Estimated by a model fitted to DFT

compound	symmetry	case	method	result
monoclinic HfO2	P21/c	complex of Ba at a site normally held by Hf and Sr at a site normally held by Hf at nearest-neighbour separation	ML-predicted HSE06	binding energy with the Fermi level at the conduction band's bottom -0.38 eV
4H-SiC	-	nearest-neighbour configuration of As on the Si sublattice and one Be atom in an interstitial position	surrogate HSE06	binding energy (positive if they attract) (As_Si(+1) + Be_i(0) → As_Si–Be_i(+1)) 0.23 eV